Values estimated by a neural network for known or invented materials (not first-principles results)

At the ML-r²SCAN level, La3In2Cu6Si4 [#123] shows a ħω_p of 4.11 eV.
At the ML-r²SCAN level, LaMgZnIn8Ni [Cmcm] shows a ħω_p of 4.54 eV.
At the ML-r²SCAN level, CaSiGe3MoP6 [P63/mmc] shows a ħω_p of 1.59 eV.
According to ML-r²SCAN, BaAl3(BO3)4 [R32] has a ħω_p of 0.66 eV.
According to ML-r²SCAN, Ba2SrLaO4 [#83] has a ħω_p of 3.13 eV.
According to ML-r²SCAN, YSc5 [#59] has a ħω_p of 2.30 eV.
At the ML-r²SCAN level, Y3Ni2AuIn3 [#189] shows a ħω_p of 3.64 eV.
At the ML-r²SCAN level, BaMg2In4 [P-43m] shows a ħω_p of 4.11 eV.
According to ML-r2SCAN+rVV10, Ba4Si3Te6Au3 [#63] has a ħω_p of 1.80 eV.
At the ML-r²SCAN level, BaNi2Ge9 [#191] shows a ħω_p of 4.83 eV.
According to ML-r²SCAN, Pt9Zn2Ga [P4/mmm] has a ħω_p of 5.14 eV.
According to ML-r²SCAN, Y2Pd2Se [P4/mbm] has a ħω_p of 3.32 eV.
At the ML-r²SCAN level, Y4IrPd2 [#166] shows a ħω_p of 3.74 eV.
According to ML-r²SCAN, Y3Rh2Sb3 [#12] has a ħω_p of 2.44 eV.
According to ML-r²SCAN, Cr2Se3 [#107] has a ħω_p of 0.88 eV.
According to ML-r²SCAN, CaInGa4Cu4Pd4 [#139] has a ħω_p of 5.55 eV.
At the ML-r²SCAN level, Mg12BeGa3Au4 [#12] shows a ħω_p of 4.54 eV.
At the ML-r²SCAN level, Ti3CoP2 [#62] shows a ħω_p of 1.97 eV.
At the ML-r²SCAN level, Ca2Pt3Sb [#166] shows a ħω_p of 5.14 eV.
At the ML-r²SCAN level, HfTaNi [#69] shows a ħω_p of 3.24 eV.
At the ML-r²SCAN level, Sr2Ir2Al [#15] shows a ħω_p of 2.65 eV.
At the ML-r²SCAN level, Co2Pt [#71] shows a ħω_p of 6.47 eV.
According to ML-r²SCAN, WRe3N [#58] has a ħω_p of 4.44 eV.
At the ML-r²SCAN level, Zr7Ti12Ni10Rh11 [P4/mmm] shows a ħω_p of 2.77 eV.